Rb₈(N₃)₇(OH) in Pmm2, No. 25 | ML-HSE06 | predicted band gap 4.64 eV
HfBiP₄Ru₄ in R-3m, No. 166 | ML-r2SCAN | bulk resistivity at room temperature 49 μΩ cm
RbMgBr₃ in P6₃cm, No. 185, at 300 K | ML-r²SCAN+U+rVV10 | k_L (no isotope scattering) 0.60 W/m-K
LaNdS₃ in Pnma, No. 62, (001) slab, from the bulk band edges | ML-HSE06 (remark: 4f levels left out) | IP 5.22 eV
ordered TiTe₀.₇₅S₀.₂₅Pt in P1, No. 1 | ML-PBEsol + SOC | bulk resistivity at room temperature 110 μΩ cm
K2TcF6 in P-3m1 | ML-HSE06 | predicted band gap 4.41 eV
BiInTe2 in R-3m | ML-r²SCAN+rVV10, quasi-harmonic to first order | r²SCAN orientation-averaged coefficient of linear thermal expansion at room temperature 21.7 ppm/K
amorphous Ga₁₉.₇In₁₂.₆Zn₉.₆O₅₈.₁ | ML-r2SCAN (remark: a learned potential made the glass) | static k value 13.3
AcAgGe in P-62m, No. 189, (11-21) slab | an ML model of the study of adsorption in HSE06 (starting from r²SCAN's structures) | H adsorption energy (HSE06) -0.66 eV
amorphous In45Sr32Ga23 oxide | ML-r²SCAN+rVV10 (remark: a learned potential made the glass) | ρ 5.67 g/cm^3
Sr₂Ru₃O₈ in P1, No. 1 | ML-PBEsol+U (remark: without LO-TO splitting) | ω_max(Γ) 669 1/cm
K2UMoO6 in I4/mmm | ML-HSE06 | predicted band gap 1.19 eV
Mo(110)–monolayer SnSe interface | ML-r²SCAN+rVV10 with HSE06 band edges (remark: this method failed a lab check) | n-type barrier height 0.70 eV
Ca2Ge in Pnma, Mg on Ca's site, in the growth that favours it most | ML-r²SCAN with HSE06 band edges (remark: further charges may be stable) | defect formation enthalpy with the Fermi energy at midgap 0.19 eV
MnFe9Si4B12Os4 in R-3m | ML-r2SCAN | ΔE_f -0.20 eV/atom
La2CuBiSe4S in Pnma | ML-r²SCAN+rVV10 | predicted band gap 0.98 eV